## Na5AgP2 (P63/mmc)
ML-r2SCAN+rVV10 results
m$_{h}$: 1.5 m_0